Surrogate-model predictions

| Crystal | Functional | Remark | Work of separation [J/m²] |
|---|---|---|---|
| hcp Os(101̄1) on an orthorhombic HfSi(210) substrate | estimated r²SCAN+rVV10 | - | 5.26 |
| Pnma Ru4Si3(001) on Fm-3m HfN(100) | estimated r²SCAN+rVV10 | - | 3.17 |
| TaN(101̄0) [P6̄m2] on a perovskite LaLuO₃(100) substrate | estimated r²SCAN+rVV10 | this method failed a lab check: work of separation | 1.47 |
| fcc Au(111) on a NaTl-type LiGa(111) substrate | estimated r²SCAN+rVV10 | - | 1.68 |
| Pt(001) on CoSi2(110) (fluorite structure) | estimated r²SCAN+rVV10 | this method has passed no lab check, and failed one on pairs that react | 4.75 |
| tetragonal NbAs(101) on a trigonal BaZnO₂(101̄0) substrate | estimated r²SCAN+rVV10 | this method failed a lab check: work of separation | 2.07 |
| I41/amd YSi2(103) on P4/mbm Mo3B2(100) | estimated r²SCAN+rVV10 | - | 3.62 |
| hexagonal YCuO₂(112̄0) on a cubic Cs₂GeF₆(111) substrate | estimated r²SCAN+rVV10 | - | 0.49 |
| hexagonal LaZn₅(112̄1) on an orthorhombic Ca₂Si(001) substrate | estimated r²SCAN+rVV10 | this method failed a lab check: work of separation | 1.68 |
| NiAl(110) on TiO2(001) (anatase structure) | estimated r²SCAN+rVV10 | this method failed a lab check: a work of adhesion's change between two substrates | 1.2 |
| cubic TiRu(100) on a cubic CoSi(100) substrate | estimated r²SCAN+rVV10 | - | 4.57 |
| trigonal Sb₂Te(0001) on a trigonal CaCd₂P₂(0001) substrate | estimated r²SCAN+rVV10 | this method failed a lab check: work of separation | 0.63 |
| monoclinic ScAl₃N₄(010) [wurtzite (11-20)] on a rocksaline MgMoN₂(0001) substrate | estimated r²SCAN+rVV10 | - | 2.24 |
| F-43m NbFeSb(100) on P63/mmc WSe2(0001) | estimated r²SCAN+rVV10 | - | 0.88 |
| cubic NiAl(111) on a rhombohedral BaSiF₆(101̄0) substrate | estimated r²SCAN+rVV10 | this method failed a lab check: work of separation | 0.38 |
| cubic TiW(111) [bcc (111)] on an orthorhombic YSi(001) substrate | estimated r²SCAN+rVV10 | - | 3.04 |
| Pt(111)/CaSnO₃(001) interface | estimated r²SCAN+rVV10 | this method failed a lab check: a work of adhesion's change between two substrates | 1.64 |
| tetragonal RuIn₃(101) on a monoclinic TiS₃(001) substrate | estimated r²SCAN+rVV10 | - | 0.94 |
| monoclinic Ni₃Sn₄(100) on a cubic Pd₃Sn(100) substrate | estimated r²SCAN+rVV10 | - | 3.27 |
| cubic MgPd(111) on an orthorhombic BaZnOS(010) substrate | estimated r²SCAN+rVV10 | this method failed a lab check: work of separation | 1.02 |
| β-Mo₂N(001) on a PbFCl-type BaHCl(101) substrate | estimated r²SCAN+rVV10 | this method failed a lab check: work of separation | 1.15 |
| orthorhombic GeSe(100) on a cubic NbRuSb(110) substrate | estimated r²SCAN+rVV10 | - | 1.32 |
| pyrochlore Gd₂Ti₂O₇(100) on a tetragonal RbAlF₄(001) substrate | estimated r²SCAN+rVV10 | - | 0.46 |
| L12 NbRh₃(110) on a rutile RuO₂(100) substrate | estimated r²SCAN+rVV10 | - | 3.52 |